Estimates, from a fitted model

For each compound: ML-estimated bulk modulus [gigapascals]; ML-estimated fusion temperature [kelvins]; ML-estimated thermal conductivity [W/(m K)]
niobium tungsten carbide Nb₀.₆W₀.₄C is 340 3128 33
EuVO3 is 190 2212 4.4
cerium manganese arsenide Ce₃MnAs₅ is 75 1653 1.9
Sm1.9Bi0.1Ir2O7 is 200 1897 3.2
niobium molybdenum oxide Nb₂MoO₈ is 90 1475 2.7
BaZn intermetallic is 21 877 20
CsAsH₃O₃F (space group P2₁/c, monoclinic) is 17 561 0.9
K₃V₅Ag₈Te₄Se₂₄ is 25 833 0.44